A fitted model's guesses for materials that may not exist.

When non-crystalline Hf–Ca–O–N (28.9 at.% Hf, 9.1 at.% Ca, 52.1 at.% O and 9.9 at.% N) is calculated with ML-r²SCAN with HSE06's shift (remark: a learned potential made the glass; this method failed a lab check), the predicted Tauc optical gap is 4.1 eV.
We ran ML-r²SCAN+U on hexagonal CaFeMnO₈P₂ (P6₃mc, #186) and found that its effective mass of electrons is 18 m0.
When rhombohedral AsCaLaS (R3m, #160) is calculated with ML-r²SCAN+rVV10 (remark: without LO-TO splitting), the ω_max(Γ) is 237 1/cm.
We ran ML-optB86b-vdW on triclinic C₁₂H₁₈ClIrO (P1̄, #2) and found that its ΔH_f is -0.1 eV per atom.
We ran ML-r2SCAN meta-GGA on the interface between crystalline AlV and a-ZrO₂, with 2 interfacial O atoms per nm² (remark: a learned potential made the glass) and found that its W_sep (unrelaxed) is 3.0 J/m2.
When the GaAs/In₀.₅₆₂₅Ga₀.₄₃₇₅As heterojunction grown on GaAs(001) is calculated with ML-HSE06 + spin-orbit coupling (remark: this method failed a lab check), the conduction-band edge of In₀.₅₆₂₅Ga₀.₄₃₇₅As above that of GaAs is -0.4 eV.
When tetragonal CrMnNb₂ (P4/mmm, #123) is calculated with ML-r2SCAN meta-GGA, the ΔH_f is 0.1 eV per atom.
When trigonal Au₃InSc₂ (P3̄m1, #164) is calculated with ML-r2SCAN meta-GGA, the Drude plasma frequency is 3.9 eV.
When a (001)-oriented surface of monoclinic BiC₃Hf₄Zn (P2₁/m, #11) is calculated with an ML model of the study of adsorption in HSE06+D4 (starting from r²SCAN's structures), the HSE06+D4 adsorption energy of oxygen is 0.3 eV.
When an ErAs(100) (Fm3̄m) contact to Si₃N₄(101̄0) (P6₃/m) is calculated with ML-r²SCAN+rVV10 with HSE06 band edges (remark: this method failed a lab check; 4f levels left out), the electron barrier height is 3.7 eV.
When a (011̄)-oriented surface of triclinic Au₂Mg₁₃ (P1̄, #2) is calculated with ML-r2SCAN meta-GGA, the E_surf is 0.7 J/m2.
When the Al₀.₁₂₅Ga₀.₈₇₅As/Si heterojunction grown on GaAs(001) is calculated with ML-HSE06 + spin-orbit coupling (remark: this method failed a lab check), the valence-band edge of Al₀.₁₂₅Ga₀.₈₇₅As above that of Si is 0.0 eV.
We ran ML-r2SCAN meta-GGA on the (210) surface of Gd2SiO5 (P21/c) and found that its E_surf is 0.9 J/m2.
When substitutional titanium on the aluminum site (TiAl) in monoclinic Ag₂Al₂SeTe₃ (C2, #5) is calculated with ML-r²SCAN+rVV10 with HSE06 band edges (remark: further charges may be stable), the (0/-) level relative to the valence band maximum is 1.6 eV.
When YSn₃ on F-terminated diamond(111) is calculated with ML-r²SCAN with HSE06 band edges (remark: this method failed a lab check), the electron barrier height is 0.7 eV.
When the (11-20) surface of ZnSe (P63mc) (from the bulk band edges) is calculated with ML-HSE06 hybrid DFT, the ionisation energy is 6.3 eV.
When trigonal Mo₂Se₅ (P3, #143) is calculated with ML-r²SCAN+rVV10, the effective mass of holes is 2.1 m0.
When oxygen vacancy diffusion in triclinic B₂CaO₈Si₂ (P1̄, #2) (ion charge: -2, path: the easiest) is calculated with ML-r²SCAN on a learned potential's paths, the E_m is 0.9 eV.
We ran ML-r2SCAN meta-GGA on a (110)-oriented surface of monoclinic InO₄V (C2/m, #12) (from the bulk band edges) and found that its ionisation energy is 7.1 eV.
When a (130)-oriented surface of orthorhombic Si₆TaV₂ (C222, #21) is calculated with an ML model of the study of adsorption in HSE06+D4 (starting from r²SCAN's structures), the HSE06+D4 adsorption energy of oxygen is -1.5 eV.
We ran ML-r²SCAN+rVV10 on a film of MoO₃(100) (Pnma) on Pb₂ZrTiO₆(110) (I4mm) [perovskite (100)] (remark: this method failed a lab check) and found that its work of separation is 0.5 J/m2.
When the Al₀.₆₈₇₅Ga₀.₃₁₂₅P₀.₆₂₅Sb₀.₃₇₅/Zn₀.₆₂₅Mg₀.₃₇₅S₀.₆₈₇₅Se₀.₃₁₂₅ heterojunction grown on AlAs₀.₇₅Sb₀.₂₅(001) is calculated with ML-HSE06 + spin-orbit coupling (remark: this method failed a lab check), the valence-band edge of Al₀.₆₈₇₅Ga₀.₃₁₂₅P₀.₆₂₅Sb₀.₃₇₅ above that of Zn₀.₆₂₅Mg₀.₃₇₅S₀.₆₈₇₅Se₀.₃₁₂₅ is 1.5 eV.
When tetragonal Te₄Ti (P4/mcc, #124) is calculated with ML-r²SCAN+rVV10, the Drude plasma frequency is 1.6 eV.
We ran an ML model of a learned potential on non-crystalline La–Si–Al–O–N (22 at.% La, 14 at.% Si, 4 at.% Al, 46.2 at.% O and 13.8 at.% N) and found that its ρ is 5.0 g/cm³.